Estimated by a model fitted to DFT

Q: What does estimated r2SCAN+rVV10 give for Ir(111) (Fm-3m) on NiSb(0001) (P6_3/mmc)?
A: The work of separation is 4.08 J/m².

Task: estimate the estimated r2SCAN+rVV10 result for a Pt3Sn(111) coating on Mo-ended Mo3Si(001) (A15 type) (remark: this method has passed no lab check, and failed one on pairs that react).
Answer: work of separation 3.6 J/m²

Task: estimate the estimated r2SCAN+rVV10 result for PtSn(10-10) (P6_3/mmc) on Na2Se(111) (Fm-3m) (remark: this method failed a lab check: work of separation).
Answer: work of separation 0.68 J/m²

Q: What does estimated r2SCAN+rVV10 give for ScS(100) (Fm-3m) on V3Sn(100) (Pm-3n)?
A: The work of separation is 1.74 J/m².

Task: estimate the estimated r2SCAN+rVV10 result for RuAl(110) (Pm-3m) on MgI2(0001) (P-3m1) (remark: this method failed a lab check: work of separation).
Answer: work of separation 0.37 J/m²

Q: What does estimated r2SCAN+rVV10 give for Nb5Si3(110) (I4/mcm) on GaF3(01-12) (R-3c) (remark: this method failed a lab check: work of separation)?
A: The work of separation is 1.94 J/m².

Q: What does estimated r2SCAN+rVV10 give for Nb2B3(010) (Cmcm) on CoSi2(111) (Fm-3m)?
A: The work of separation is 4.13 J/m².

Q: What does estimated r2SCAN+rVV10 give for R-3m PdCoO2(0001) on R-3m Sb2Te3(0001) (remark: this method failed a lab check: work of separation)?
A: The work of separation is 2.38 J/m².